Rough figures, taken from calculations and perturbed at random

Q: What does approximate HSE06 hybrid DFT give for Mg on Hf's site next to interstitial H in HfZrO4 in Pc (an ordered alloy) (remark: the host may rearrange around Mg_Hf–H_i(+2); a lower state of Mg_Hf–H_i(+2) may be missing; the host may rearrange around Mg_Hf–H_i(+1))?
A: The transition level above valence band (+2/+1) is 0.54 eV.

Q: What does approximate HSE06 hybrid DFT give for interstitial C in diamond cubic Si in Fd-3m?
A: The transition level above valence band (+1/0) is 0.13 eV.

Q: What does approximate HSE06 hybrid DFT give for the Vac$_{\mathrm{As}}$–Cu$_{\mathrm{Ga}}$ pair in zinc blende AsGa (remark: v_As can rearrange into a lower defect)?
A: The binding energy (positive if they attract) (Cu_Ga(-2) + v_As(+1) → Cu_Ga–v_As(-1)) is 1.31 eV.

Task: estimate the approximate HSE06 hybrid DFT result for Vac$_{\mathrm{Sc}}$-mediated Y$_{\mathrm{Sc}}$ diffusion in scandium oxide Sc$_{2}$O$_{3}$ in Ia$\bar{3}$ (bixbyite, 3- charge state).
Answer: migration barrier (along [1 1 -1]) 2.97 eV

Task: estimate the approximate HSE06 hybrid DFT result for the Vac$_{\mathrm{O}}$–Vac$_{\mathrm{Al}}$ pair in theta-Al$_{2}$O$_{3}$.
Answer: transition level above valence band (-2/-3) 5.7 eV

Q: What does approximate HSE06 hybrid DFT give for the Sc$_{\mathrm{Hf}}$–La$_{\mathrm{Hf}}$ pair in monoclinic HfO$_{2}$ in P2$_{1}$/c (remark: the host may rearrange around La_Hf–Sc_Hf(0))?
A: The binding energy (positive if they attract) (between neutral defects) is 0.7 eV.

Q: What does approximate r2SCAN meta-GGA give for palladium diffusing interstitially in O$_{2}$Si in P3$_{2}$21 (α-quartz, 1+ charge state, unpaired electrons: 1)?
A: The migration barrier (along [0 0 1]) is 0.84 eV.

Task: estimate the approximate HSE06 hybrid DFT result for the K$_{\mathrm{Sn}}$–In$_{\mathrm{Sn}}$ pair in α-OSn.
Answer: binding energy (positive if they attract) (Fermi level at mid-gap) 0.04 eV

Task: estimate the approximate HSE06 hybrid DFT result for F on O's site next to N on O's site in hexagonal La2O3 in P-3m1 (remark: the host may rearrange around F_O–N_O(+5); F_O–N_O(+5) may not be converged; N_O(+4) may not be converged).
Answer: binding energy (positive if they attract) (F_O(+1) + N_O(+4) → F_O–N_O(+5)) -0.6 eV

Q: What does approximate HSE06 hybrid DFT give for the Zr$_{\mathrm{Al}}$–S$_{\mathrm{N}}$ pair in wurtzite AlN?
A: The binding energy (positive if they attract) (Fermi level at the valence band's top) is -0.82 eV.

Task: estimate the approximate HSE06 hybrid DFT result for the H$_{\mathrm{i}}$–Ge$_{\mathrm{C}}$ pair in diamond (C) (remark: Ge_C–H_i(0) is lower with its parts further apart).
Answer: binding energy (positive if they attract) (Ge_C(0) + H_i(0) → Ge_C–H_i(0)) -0.34 eV

Task: estimate the approximate HSE06 hybrid DFT result for the Ga$_{\mathrm{i}}$–B$_{\mathrm{Ga}}$ pair in hexagonal GaN (remark: B_Ga–Ga_i(+3) has rearranged away from the named sites).
Answer: transition level above valence band (+3/+1) 1.65 eV

Q: What does approximate HSE06 hybrid DFT give for the Ti$_{\mathrm{Ga}}$–Ge$_{\mathrm{Ga}}$ pair in beta-Ga$_{2}$O$_{3}$?
A: The transition level above valence band (+2/+1) is 2.94 eV.

Q: What does approximate HSE06 hybrid DFT give for the S$_{\mathrm{O}}$–Ag$_{\mathrm{Zn}}$ pair in wurtzite OZn in P6$_{3}$mc?
A: The binding energy (positive if they attract) (Ag_Zn(-1) + S_O(0) → Ag_Zn–S_O(-1)) is 0.35 eV.

Task: estimate the approximate HSE06 hybrid DFT result for the Si$_{\mathrm{C}}$–Ge$_{\mathrm{Si}}$ pair in 4H-CSi (remark: Ge_Si–Si_C(0) can rearrange into a lower defect).
Answer: binding energy (positive if they attract) (Ge_Si(0) + Si_C(0) → Ge_Si–Si_C(0)) -0.1 eV

Task: estimate the approximate HSE06 hybrid DFT result for Vac$_{\mathrm{B}}$-mediated Hf$_{\mathrm{B}}$ diffusion in AsB in F$\bar{4}$3m (zinc-blende, 2- charge state) (remark: In r2SCAN the search met a form with two or more host atoms on other elements' sites, 1.5 eV under the path's top; In r2SCAN, at the lowest form, the triplet lies only +0.37 eV from the closed shell before it relaxes, and it has a path only in the smaller cell).
Answer: migration barrier (in all three dimensions) 3.58 eV

Task: estimate the approximate HSE06 hybrid DFT result for an O$_{\mathrm{N}}$ center in sinoite (N$_{2}$OSi$_{2}$).
Answer: transition level above valence band (+1/-1) 4.14 eV

Q: What does approximate HSE06 hybrid DFT give for the H$_{\mathrm{i}}$–Vac$_{\mathrm{Zn}}$ pair in sphalerite SeZn (remark: the host may rearrange around v_Zn–H_i(+1); the host may rearrange around v_Zn(+1))?
A: The binding energy (positive if they attract) (Fermi level at the valence band's top) is 1.27 eV.

Q: What does approximate r2SCAN meta-GGA give for Vac$_{\mathrm{P}}$-mediated Se$_{\mathrm{P}}$ diffusion in indium phosphide InP in F$\bar{4}$3m (zinc-blende, neutral charge state)?
A: The migration barrier (in all three dimensions) is 2.79 eV.

Q: What does approximate r2SCAN meta-GGA give for Ti migration by the interstitial mechanism in HfSiO4 in I41/amd (zircon-type, charge +4) (remark: r2SCAN's barrier changed by +0.55 eV from the smaller supercell to the larger, so it may not be converged in the cell's size)?
A: The migration barrier (along [0 0 1]) is 1.32 eV.

Q: What does approximate HSE06 hybrid DFT give for Al on Ge's site next to In on Ge's site in diamond-cubic Ge in Fd-3m?
A: The transition level above valence band (-1/-2) is 0.19 eV.

Q: What does approximate HSE06 hybrid DFT give for the P$_{\mathrm{Ge}}$–Al$_{\mathrm{Ge}}$ pair in alpha-quartz GeO$_{2}$ in P3$_{1}$21 (remark: the host may rearrange around P_Ge(-1))?
A: The binding energy (positive if they attract) (Fermi level at the conduction band's bottom) is 0.97 eV.

Task: estimate the approximate HSE06 hybrid DFT result for the H$_{\mathrm{i}}$–H$_{\mathrm{i}}$ pair in h-BN in P6$_{3}$/mmc.
Answer: transition level above valence band (0/-2) 4.72 eV

Q: What does approximate HSE06 hybrid DFT give for Si on Zr's site next to Ta on Zr's site in monoclinic ZrO2 in P21/c?
A: The binding energy (positive if they attract) (Fermi level at the host's own trapped hole's level) is 0.12 eV.

Task: estimate the approximate HSE06 hybrid DFT result for Pt migration by the interstitial mechanism in CaF2 in Fm-3m (fluorite-type, charge 0).
Answer: migration barrier (in all three dimensions) 0.62 eV

Task: estimate the approximate r2SCAN meta-GGA result for Hf migration by the interstitial mechanism in WSe2 in P63/mmc (bulk 2H, charge +2, unpaired electrons: 2) (remark: r2SCAN's barrier changed by -0.15 eV from the smaller supercell to the larger, so it may not be converged in the cell's size).
Answer: migration barrier (within the (0 0 1) plane) 0.64 eV

Task: estimate the approximate r2SCAN meta-GGA result for carbon diffusing interstitially in Pt in Fm$\bar{3}$m (fcc).
Answer: migration barrier (in all three dimensions) 1.42 eV

Task: estimate the approximate r2SCAN meta-GGA result for Vac$_{\mathrm{In}}$-mediated Ti$_{\mathrm{In}}$ diffusion in indium oxide In$_{2}$O$_{3}$ in Ia$\bar{3}$ (bixbyite, 2- charge state) (remark: The lowest form's or the saddle's largest moves, in the smaller cell and then in HSE06, add up to over 0.8 Å, so HSE06's value is less sure).
Answer: migration barrier (in all three dimensions) 2.85 eV

Q: What does approximate HSE06 hybrid DFT give for the Vac$_{\mathrm{Y}}$–Hf$_{\mathrm{Y}}$ pair in cubic O$_{3}$Y$_{2}$ in Ia$\bar{3}$ (remark: the host may rearrange around Hf_Y–v_Y(+2); the host may rearrange around v_Y(+1))?
A: The binding energy (positive if they attract) (Hf_Y(+1) + v_Y(+1) → Hf_Y–v_Y(+2)) is -0.02 eV.

Task: estimate the approximate HSE06 hybrid DFT result for the N$_{\mathrm{O}}$–Cl$_{\mathrm{O}}$ pair in cuprite (Cu$_{2}$O) (remark: Cl_O–N_O(-1) has rearranged away from the named sites; Cl_O–N_O can rearrange into a lower defect).
Answer: transition level above valence band (0/-1) 1.84 eV

Q: What does approximate HSE06 hybrid DFT give for the Vac$_{\mathrm{Zn}}$–Vac$_{\mathrm{S}}$ pair in zinc blende SZn in F$\bar{4}$3m?
A: The binding energy (positive if they attract) (between neutral defects) is 4.09 eV.

Task: estimate the approximate HSE06 hybrid DFT result for Br migration by the interstitial mechanism in CdTe in F-43m (zinc-blende, charge +1).
Answer: migration barrier (in all three dimensions) 0.57 eV